Estimates for ideal, clean interfaces

Formula & Theory & Remark & Interfacial work of separation [J/m^2] \\
\hline
Pm-3m TiRe(100) on F-43m AlAs(110) & ML-estimated r2SCAN+rVV10 & this method failed a lab check: work of separation & 3.46 \\
Nb(110) deposited on CdF₂(110) & ML-estimated r2SCAN+rVV10 & this method failed a lab check: a work of adhesion's change between two substrates & 2.52 \\
P6₃/mmc Be(101̄0)/P2₁/m V₂O₅(001) interface & ML-estimated r2SCAN+rVV10 & this method failed a lab check: work of separation & 1.93 \\
I4/mmm TiAl₃(101)/I4/mcm Ta₂Ni(110) interface & ML-estimated r2SCAN+rVV10 & - & 4.3 \\
R3̄m MoB₂(101̄4)/R3̄m SmSI(0001) interface & ML-estimated r2SCAN+rVV10 & this method failed a lab check: work of separation & 0.44 \\
Os(0001) deposited on Ta-terminated ε-TaN-structured TaN(0001) & ML-estimated r2SCAN+rVV10 & this method has passed no lab check, and failed one on pairs that react & 6.62 \\
R-3m Ba3V2O8(01-12) on Pnma CaZrO3(100) & ML-estimated r2SCAN+rVV10 & - & 1.23 \\
Cmcm TaB(010)/Fm3̄m ThN(111) interface & ML-estimated r2SCAN+rVV10 & - & 3.98 \\
I4₁/amd Sn(100)/Cmcm ScGe(111) interface & ML-estimated r2SCAN+rVV10 & - & 1.28 \\
Pb(111) deposited on LaAlO₃(112̄0) & ML-estimated r2SCAN+rVV10 & this method failed a lab check: a work of adhesion's change between two substrates & 0.48 \\
Pb(001) deposited on N-terminated MoN(112̄0) & ML-estimated r2SCAN+rVV10 & this method has passed no lab check, and failed one on pairs that react & 0.67 \\
P4/nmm HfSiS(001) on P4/nmm ThOS(001) & ML-estimated r2SCAN+rVV10 & this method failed a lab check: work of separation & 0.34 \\
F4̄3m NiMnSb(110)/F4̄3m TiPtGe(100) interface & ML-estimated r2SCAN+rVV10 & this method failed a lab check: work of separation & 2.45 \\
R3̄m CaGa₂As₂(112̄0)/Pnma SnS(100) interface & ML-estimated r2SCAN+rVV10 & - & 0.46 \\
Cmc21 Gd3GaO6(110) on Fm-3m SrO(100) & ML-estimated r2SCAN+rVV10 & - & 1.1 \\
P6₃/mmc La(0001)/Pm3̄m TmMg(100) interface & ML-estimated r2SCAN+rVV10 & - & 2.02 \\
P6₃/mmc MoS₂(0001)/R3̄m Al₄C₃(0001) interface & ML-estimated r2SCAN+rVV10 & - & 0.66 \\
I41/amd WB(001) on P42/mnm FeGa3(001) & ML-estimated r2SCAN+rVV10 & this method failed a lab check: work of separation & 2.99 \\
Os(0001) deposited on LaScO₃(100) & ML-estimated r2SCAN+rVV10 & this method failed a lab check: a work of adhesion's change between two substrates & 1.65 \\
P-3m1 ZrTe2(0001) on R-3m SrNiF6(11-20) & ML-estimated r2SCAN+rVV10 & this method failed a lab check: work of separation & 0.45 \\
I4/mcm Mo₅Ge₃(100)/Pm3̄m TbZn(100) interface & ML-estimated r2SCAN+rVV10 & - & 3.36 \\
Fm3̄m Li₂Se(110)/I4̄2d MgSiAs₂(101) interface & ML-estimated r2SCAN+rVV10 & - & 0.64 \\
Fm3̄m Rh(111)/R3m KBrO₃(112̄0) interface & ML-estimated r2SCAN+rVV10 & this method failed a lab check: work of separation & 0.79 \\
Pmn2₁ WTe₂(001)/P2₁3 PdGa(110) interface & ML-estimated r2SCAN+rVV10 & - & 0.88 \\
Pm-3m Ni3Si(100) on Pa-3 SrN2O6(100) & ML-estimated r2SCAN+rVV10 & this method failed a lab check: work of separation & 0.78 \\
P6₃/mmc TiSe(101̄0)/Fm3̄m MgO(100) interface & ML-estimated r2SCAN+rVV10 & this method failed a lab check: work of separation & 0.31 \\
Pm3̄m RuAl(100)/P4₂/mnm CoGa₃(100) interface & ML-estimated r2SCAN+rVV10 & - & 4.59 \\
Fm3̄m Pd(100)/Ibam SiS₂(100) interface & ML-estimated r2SCAN+rVV10 & this method failed a lab check: work of separation & 1.44 \\
P312 SrGeTeO₆(0001)/R3̄ ZnGeO₃(0001) interface & ML-estimated r2SCAN+rVV10 & - & 1.06 \\
Mg(0001) deposited on LaPO₄(001) & ML-estimated r2SCAN+rVV10 & this method failed a lab check: a work of adhesion's change between two substrates & 0.65 \\
I41/amd LuVO4(100) on Pmn21 Cu2ZnSiS4(010) & ML-estimated r2SCAN+rVV10 & - & 0.81 \\
R-3m Sr3V2O8(0001) on P-6m2 GaSe(0001) & ML-estimated r2SCAN+rVV10 & - & 0.3 \\